Output of a DFT surrogate

- YAgW2O8 (C2/m): ML-HSE06 predicted energy gap 4.34 eV